1. (1-10) Sn₁₅CH₆₄ surface in P1: ML-r2SCAN+rVV10 surface formation energy 0.08 J/m²
2. GaTi₄SbO₁₂ in P2/m: ML-DFT (r2SCAN) incompressibility 209 GPa
3. Rb₃GaS₃ in P-1: ML-HSE06+D3 estimated band-gap energy 3.73 eV
4. V(110)/ZnO(11−20) (wurtzite type): ML-r2SCAN+rVV10 with HSE06 band edges Schottky barrier height for electrons -0.31 eV
5. Gd8Al7SiO24 in P-1, (02-3) surface: ML-DFT (r2SCAN) IP 3.42 eV
6. HfTa on amorphous HfSiO4: ML-DFT (r2SCAN) (remark: a learned potential made the glass) unrelaxed W_sep 2.81 J/m²
7. Sr3ZnGe8Pt3W4 in C2/m, Zn and Ge on each other's sites, charge: 0: ML-DFT (r2SCAN) antisite pair formation energy (nearby sites) 0.32 eV
8. OsSeS in Pca2₁, Os/S site exchange, charge: 0: ML-r2SCAN+rVV10 antisite pair formation energy (nearby sites) 4.82 eV